| Formula | Symmetry | Functional | Daylight through a 10 nm film [%] |
|---|---|---|---|
| hexagonal Sr<sub>3</sub>In<sub>4</sub>Zn<sub>2</sub> | P-62m | ML-r2SCAN meta-GGA | 24.0 |